ML estimates for known or invented materials (not calculations).

| Crystal | Space group | Method | Remark | Result |
|---|---|---|---|---|
| Cs6Cu3Ru2F20 | P-42m | ML-DFT-HSE06 | - | predicted band gap 2.48 eV |
| crystalline Hf$_3$RuN$_4$ gate on Al$_2$O$_3$ | - | ML-DFT-r2SCAN | a learned potential made the glass; this method failed a lab check | effective work function 4.92 eV |